Surrogate-model predictions

formula & method & remark & work of separation (WoS) [J/m2] \\
\hline
Cmcm TiSi2(010) on Fd-3m ZnAl2S4(100) & surrogate r²SCAN+rVV10 & this method failed a lab check: work of separation & 1.39 \\